hexagonal SrPd5 (10-10) on orthorhombic GeSe (100) by ML-r²SCAN+rVV10 with HSE06 band edges (remark: this method failed a lab check) => electron barrier 0.58 eV
hexagonal Nd (0001) on orthorhombic FeSe2 (001) by ML-r²SCAN+rVV10 with HSE06 band edges (remark: this method failed a lab check; 4f levels left out) => electron barrier 1.05 eV
fcc Ag (110) on tetragonal CdSnAs2 (110) by ML-r²SCAN+rVV10 with HSE06 band edges (remark: this method failed a lab check) => electron barrier -0.22 eV
Cmcm BaPd(010) on F-43m GaAs(110) by ML-r²SCAN+rVV10 with HSE06 band edges (remark: this method failed a lab check) => electron barrier 0.63 eV
cubic CoSi (111) on cubic HfO2 (110) by ML-r²SCAN+rVV10 with HSE06 band edges (remark: this method failed a lab check) => electron barrier 1.85 eV
monoclinic Ta2Se3 (10-1) on hexagonal WS2 (0001) by ML-r²SCAN+rVV10 with HSE06 band edges (remark: this method failed a lab check) => electron barrier 0.73 eV
tetragonal Nb4N5 (100) on orthorhombic MgTi2O5 (001) by ML-r²SCAN+rVV10 with HSE06 band edges (remark: this method failed a lab check) => electron barrier 0.58 eV
cubic TaIr3 (110) on zircon-type TaBO4 (110) by ML-r²SCAN+rVV10 with HSE06 band edges (remark: this method failed a lab check) => electron barrier 1.26 eV
fcc Pt (111) on orthorhombic InPO4 (001) by ML-r²SCAN+rVV10 with HSE06 band edges (remark: this method failed a lab check) => electron barrier 2.65 eV
MAX-phase Ti2AlN (0001) on trigonal Hf2N2S (0001) by ML-r²SCAN+rVV10 with HSE06 band edges (remark: this method failed a lab check) => electron barrier -0.21 eV
P42/mnm MoO2(001) on P63/mmc SrCuAs(11-20) by ML-r²SCAN+rVV10 with HSE06 band edges (remark: this method failed a lab check) => electron barrier 0.59 eV
R-3c Ni3C(10-14) on Fm-3m Li2Se(111) by ML-r²SCAN+rVV10 with HSE06 band edges (remark: this method failed a lab check) => electron barrier 1.25 eV
CrB-type TaB (111) on cubic SrTiO3 (100) by ML-r²SCAN+rVV10 with HSE06 band edges (remark: this method failed a lab check) => electron barrier 0.37 eV
bcc Na (110) on cubic RbH (100) by ML-r²SCAN+rVV10 with HSE06 band edges (remark: this method failed a lab check) => electron barrier 0.71 eV
Pm-3m MgAg(110) on P-3m1 Mg3Nb6O11(11-20) by ML-r²SCAN+rVV10 with HSE06 band edges (remark: this method failed a lab check) => electron barrier 0.57 eV
monoclinic Nb2Se (001) on orthorhombic Sr2Ge (100) by ML-r²SCAN+rVV10 with HSE06 band edges (remark: this method failed a lab check) => electron barrier 0.65 eV
pyrochlore Bi2Ru2O7 (110) on orthorhombic InBr (010) by ML-r²SCAN+rVV10 with HSE06 band edges (remark: this method failed a lab check) => electron barrier 0.92 eV
orthorhombic YGe (010) on InSe (0001) (P63/mmc) by ML-r²SCAN+rVV10 with HSE06 band edges (remark: this method failed a lab check) => electron barrier 0.25 eV
tetragonal TiAlN2 (110) [rock salt (100)] on wurtz-stannite Cu2CdSiS4 (010) by ML-r²SCAN+rVV10 with HSE06 band edges (remark: this method failed a lab check) => electron barrier 0.35 eV
rutile RuO2 (100) on cubic antiperovskite Ca3PN (110) by ML-r²SCAN+rVV10 with HSE06 band edges (remark: this method failed a lab check) => electron barrier 1.81 eV
Pm-3m VRh3(111) on I-42m Cu2HgSiTe4(110), fit 3 by ML-r²SCAN+rVV10 with HSE06 band edges (remark: this method failed a lab check) => electron barrier 0.30 eV
B2 TbMg (110) on cubic PtP2 (100), fit 3 by ML-r²SCAN+rVV10 with HSE06 band edges (remark: this method failed a lab check; 4f levels left out) => electron barrier 0.95 eV
tetragonal MoSi2 (001) on orthorhombic InGaN2 (110) [wurtzite (10-10)] by ML-r²SCAN+rVV10 with HSE06 band edges (remark: this method failed a lab check) => electron barrier -0.36 eV
kagome CoSn (10-10) on orthorhombic Ta3N5 (110) by ML-r²SCAN+rVV10 with HSE06 band edges (remark: this method failed a lab check) => electron barrier 0.39 eV
cubic ScSb (100) on cubic RbCaF3 (100) by ML-r²SCAN+rVV10 with HSE06 band edges (remark: this method failed a lab check) => electron barrier 1.93 eV
Pnnm CuSe2(010) on F-43m CdSe(110) by ML-r²SCAN+rVV10 with HSE06 band edges (remark: this method failed a lab check) => electron barrier 0.45 eV
orthorhombic YGe3 (010) on hexagonal AlN (11-20), fit 2 by ML-r²SCAN+rVV10 with HSE06 band edges (remark: this method failed a lab check) => electron barrier 2.28 eV
I4/mcm Ir3Si(001) on P-4m2 CdZnTe2(112) [zincblende (110)] by ML-r²SCAN+rVV10 with HSE06 band edges (remark: this method failed a lab check) => electron barrier 0.48 eV
Im-3m Ir3Ge7(110) on P-3m1 SrMg2As2(10-11) by ML-r²SCAN+rVV10 with HSE06 band edges (remark: this method failed a lab check) => electron barrier 0.94 eV
cubic Fe3O4 (100) on α-Mg3Sb2 (10-11) by ML-r²SCAN+rVV10 with HSE06 band edges (remark: this method failed a lab check) => electron barrier 0.31 eV
fcc Ag (111) on tetragonal SrMoO4 (001) by ML-r²SCAN+rVV10 with HSE06 band edges (remark: this method failed a lab check) => electron barrier 0.82 eV
fcc Pt (111) on kesterite Cu2ZnGeTe4 (001) by ML-r²SCAN+rVV10 with HSE06 band edges (remark: this method failed a lab check) => electron barrier 0.14 eV